Surrogate-model predictions

ML-estimated r2SCAN+rVV10 gives the interface between Tl(0001) and Si-ended W5Si3(110) (remark: this method has passed no lab check, and failed one on pairs that react) an ideal work of separation (W_sep) of 1.17 J/m2.